Note: every value here is a machine-learned estimate of the named method's result; none was calculated or measured. Some random noise has been added.

If you need the dopant segregation energy for the a-Ta0.9Nb0.1O2.5/Si (100) interface with a single carbon interstitial (remark: an idealized interface; a learned potential made the glass), ML-estimated DFT (r2SCAN) gives about 0.0 eV.
Here the solute segregation energy (energy with the dopant at its preferred interface site less that with it in the semiconductor) for interstitial cobalt at the interface of Ge (111) with an overlayer of Cr (remark: an idealized interface) is given by ML-estimated DFT (r2SCAN) as -2.1 eV.
In the ML-estimated DFT (r2SCAN) description of polar orthorhombic hafnia-type HfO2 (100) covered first with sulfur impurities at 1.3e15 cm⁻² and then with Mo (110) (remark: not checked against measurements), the relaxed separation work is 0.2 J/m2.
The defect binding energy (pair and separate parts all uncharged, positive means bound) obtained with ML-estimated hybrid DFT (HSE06) for the nearest-neighbour configuration of an added nickel atom on top of the layer and the silver adatom in ML WSe2 is 1.3 eV.
Result for C on O's site next to Te on O's site in wurtzite ZnO (P63mc), ML-estimated hybrid DFT (HSE06) level, association energy (isolated defects minus complex) for neutral pair from neutral constituents: 0.9 eV.
The table lists the ML-estimated DFT (r2SCAN) relaxed adhesion energy (work per area to split the interface, minimized over which surface keeps the impurity) for a film of Al3Sc (111) on HfC (001) with 9.3e14 boron atoms per square centimetre at the interface (remark: not checked against measurements) as 3.0 J/m2.
Note on Al at a substitutional site neighboring Zr at a substitutional site (Al_Si–Zr_Si) in elemental silicon: complex binding energy (positive if bound) for neutral defects with ML-estimated hybrid DFT (HSE06) is 0.5 eV.
Note that the ML-estimated hybrid DFT (HSE06) sequential binding energy (energy with which the preformed neutral cluster holds one further neutral interstitial) for an interstitial sulfur atom bound to a vacant site bordered by one Se in substitutional positions in α-Ge is 3.2 eV.
Here the binding energy (energy cost of separating the pair) for neutral pair from neutral constituents for the Sb_{O}-C_{O} complex in A-La₂O₃ is given by ML-estimated hybrid DFT (HSE06) as about 1.5 eV.
When sulfur on the Si sublattice sitting between the CoAl film and the Si (100) surface (remark: an idealized interface) is treated with ML-estimated DFT (r2SCAN), the interfacial segregation energy is about -1.45 eV.
